NdZn(110) on Cu(110), coincidence cell 4 | ML-r2SCAN+rVV10 (remark: this method failed a lab check) | work of separation 2.81 J/m²
a-Al0.5Zr0.5O1.5N0.17/ML WS2 gate stack | ML-r2SCAN with hybrid band edges (remark: a learned potential made the glass; this method failed a lab check) | electron barrier 1.55 eV
Gd2SnSe2S3(301) surface in Pnma, No. 62, from the bulk band edges | ML-DFT-r2SCAN | ionization energy 5.68 eV
mercury in rhodium at 600 K | ML-DFT-r2SCAN | free energy of segregation to grain boundaries -0.71 eV
Nb3Ga2 on O-terminated diamond(110) | ML-DFT-r2SCAN | interface energy -1.61 J/m²
melt-quenched amorphous Ti–Al–O–N (22.3 at.% Ti, 16.8 at.% Al, 42.6 at.% O and 18.2 at.% N) | ML-DFT-HSE06 (remark: a learned potential made the glass) | predicted gap with tail states 3.03 eV
BeSe(110) covered by Mg3Sb2(0001) | ML-r2SCAN+rVV10 with HSE06 band edges | valence offset (film less substrate) 2.09 eV
fcc Ni, dilute Ga dopant | ML-DFT-r2SCAN | heat of solution from its element -0.98 eV
Cs3CeHo2Te6 in C2/m, No. 12 | ML-r2SCAN+rVV10 | hole mass 26.7 m_e
TlN2Se6(001) surface in C2/c, No. 15 | ML-r2SCAN+rVV10 | surface energy 0.18 J/m2
Fr2Mo3O5F10 in P-1, No. 2 | ML-r2SCAN+rVV10 | bulk modulus 21.7 GPa
InSnNO5 in C2, No. 5 | ML-r2SCAN+rVV10 | mean electron mass 1.98 m_e